Estimates, from a fitted model

# ML-estimated thermal conductivity [W/(m K)]; ML-estimated heat of formation [eV/atom]; ML-estimated atomic volume [Å³]
Si2Pr2Se7: 0.76 -1.3 26.0
Mg0.6Zn0.4O: 6.8 -2.6 9.63
Te0.3Bi1.15Sb0.79S2.76: 0.63 -0.30 25.5
Rb3AlP2: 1.06 -0.64 33.0
LaHSO5: 2.47 -2.4 12.01
Gd2H16S3O20: 1.78 -1.6 9.95
In0.04Ge0.96: 9.5 0.03 23.0
(NH4)2IrI6: 1.38 -0.33 20.4